Estimated by a model fitted to DFT

Q: What does ML-predicted r2SCAN+rVV10 give for orthorhombic AuSn4 (010) covered by tetragonal TaMoN (001)?
A: The work of separation per unit area is 1.05 J m⁻².

Q: What does ML-predicted r2SCAN+rVV10 give for Fd-3m NdPt2(110) on P63/mmc V2GaC(0001)?
A: The work of separation per unit area is 4.09 J m⁻².

Task: estimate the ML-predicted r2SCAN+rVV10 result for fcc Au (111) covered by cubic YSe (100).
Answer: work of separation per unit area 2.01 J m⁻²

Task: estimate the ML-predicted r2SCAN+rVV10 result for orthorhombic Nb2C (201) covered by tetragonal Sn (110).
Answer: work of separation per unit area 2.88 J m⁻²

Task: estimate the ML-predicted r2SCAN+rVV10 result for cubic Li2Te (110) covered by trigonal CaO2H2 (0001).
Answer: work of separation per unit area 0.25 J m⁻²

Q: What does ML-predicted r2SCAN+rVV10 give for rhombohedral Ba2BiSbO6 (10-14) covered by cubic NiAl (110) (remark: this method failed a lab check: work of separation)?
A: The work of separation per unit area is 1.58 J m⁻².

Q: What does ML-predicted r2SCAN+rVV10 give for cubic BaF2 (110) covered by hexagonal Nd (0001) (remark: this method failed a lab check: work of separation)?
A: The work of separation per unit area is 0.56 J m⁻².

Q: What does ML-predicted r2SCAN+rVV10 give for R-3m CdCl2(0001) on R3m Ga3PO7(11-20)?
A: The work of separation per unit area is 0.35 J m⁻².

Task: estimate the ML-predicted r2SCAN+rVV10 result for PuBr3-type DyCl3 (010) covered by cubic BaF2 (111).
Answer: work of separation per unit area 0.2 J m⁻²

Task: estimate the ML-predicted r2SCAN+rVV10 result for tetragonal TiH2 (101) covered by hexagonal TaS2 (0001).
Answer: work of separation per unit area 1.44 J m⁻²

Task: estimate the ML-predicted r2SCAN+rVV10 result for cubic SrTiO3 (100) covered by trigonal Er2O2Se (0001).
Answer: work of separation per unit area 1.41 J m⁻²

Task: estimate the ML-predicted r2SCAN+rVV10 result for P63/mmc Nb4AlC3(0001) on P-6m2 ZrTe(10-10).
Answer: work of separation per unit area 2.26 J m⁻²

Task: estimate the ML-predicted r2SCAN+rVV10 result for tetragonal Ti5Si4 (001) covered by tetragonal Pt3Ge (101).
Answer: work of separation per unit area 4.43 J m⁻²

Task: estimate the ML-predicted r2SCAN+rVV10 result for P21/c Pd7Se2(001) on Cmcm InVO4(011) (remark: this method failed a lab check: work of separation).
Answer: work of separation per unit area 1.13 J m⁻²

Q: What does ML-predicted r2SCAN+rVV10 give for P-3m1 Ta2C(0001) on Cmce Bi2TeO6(010) (remark: this method failed a lab check: work of separation)?
A: The work of separation per unit area is 4.5 J m⁻².

Q: What does ML-predicted r2SCAN+rVV10 give for cubic LaH2 (111) covered by cubic PtAl (100)?
A: The work of separation per unit area is 2.21 J m⁻².

Q: What does ML-predicted r2SCAN+rVV10 give for tetragonal InGaP2 (100) [zincblende (110)] covered by hexagonal YB2 (10-11) (remark: this method failed a lab check: work of separation)?
A: The work of separation per unit area is 1.72 J m⁻².

Task: estimate the ML-predicted r2SCAN+rVV10 result for tetragonal V8N (110) covered by hcp Lu (0001).
Answer: work of separation per unit area 3.48 J m⁻²

Q: What does ML-predicted r2SCAN+rVV10 give for Hf(0001) on YVO4(100) (zircon structure) (remark: this method failed a lab check: a work of adhesion's change between two substrates)?
A: The interface separation energy is 2.37 J m⁻².

Task: estimate the ML-predicted r2SCAN+rVV10 result for trigonal AgScSe2 (10-10) covered by trigonal SnSe2 (0001).
Answer: work of separation per unit area 0.25 J m⁻²

Q: What does ML-predicted r2SCAN+rVV10 give for cubic Mg3NF3 (100) covered by double perovskite Ca3WO6 (10-1)?
A: The work of separation per unit area is 1.04 J m⁻².

Task: estimate the ML-predicted r2SCAN+rVV10 result for MAX-phase Ti2AlN (0001) covered by rhombohedral Bi (0001).
Answer: work of separation per unit area 1.68 J m⁻²

Task: estimate the ML-predicted r2SCAN+rVV10 result for cubic Rb2S (110) covered by orthorhombic BaB2Se6 (001).
Answer: work of separation per unit area 0.33 J m⁻²

Task: estimate the ML-predicted r2SCAN+rVV10 result for P21 HfZrO4(001) [ferroelectric hafnia (100)] on Fm-3m Rb2Te(110).
Answer: work of separation per unit area 0.52 J m⁻²

Q: What does ML-predicted r2SCAN+rVV10 give for cubic YPt3 (111) covered by hexagonal WC (11-20)?
A: The work of separation per unit area is 4.74 J m⁻².

Task: estimate the ML-predicted r2SCAN+rVV10 result for Pm-3m HoRh(100) on Immm RbO(011) (remark: this method failed a lab check: work of separation).
Answer: work of separation per unit area 1.26 J m⁻²

Q: What does ML-predicted r2SCAN+rVV10 give for tetragonal MoO2 (001) covered by orthorhombic Y3Ge5 (011)?
A: The work of separation per unit area is 1.89 J m⁻².

Q: What does ML-predicted r2SCAN+rVV10 give for cubic NaCl (100) covered by hexagonal NbAu2 (10-11) (remark: this method failed a lab check: work of separation)?
A: The work of separation per unit area is 0.56 J m⁻².

Task: estimate the ML-predicted r2SCAN+rVV10 result for A15 Cr3Si (110) covered by monoclinic CuAl (11-2).
Answer: work of separation per unit area 4.77 J m⁻²

Q: What does ML-predicted r2SCAN+rVV10 give for Zr(0001) on OsO2(101) (rutile structure) (remark: this method has passed no lab check, and failed one on pairs that react)?
A: The interface separation energy is 5.55 J m⁻².

Q: What does ML-predicted r2SCAN+rVV10 give for trigonal Ag2BaS2 (10-11) covered by kagome CoSn (10-10) (remark: this method failed a lab check: work of separation)?
A: The work of separation per unit area is 1.17 J m⁻².

Q: What does ML-predicted r2SCAN+rVV10 give for orthorhombic Cu3Sn (001) covered by hexagonal Cr2AlC (10-10)?
A: The work of separation per unit area is 1.84 J m⁻².